Task: estimate the ML-r2SCAN+rVV10 result for MoS2 monolayer supported on NiSi2(111).
Answer: unrelaxed work of separation 0.37 J/m²

Q: What does ML-r2SCAN meta-GGA give for Sc5Nb3 (#147)?
A: The plasma frequency is 1.95 eV.

Task: estimate the ML-r2SCAN+rVV10 result for Ga15B5H20O12F4 (#38).
Answer: electron effective mass 1.24 electron masses

Q: What does ML-r2SCAN meta-GGA give for a neutral N monovacancy (V_N) in GaAl2N3 (#169) (N-rich limit)?
A: The formation energy is 5.19 eV.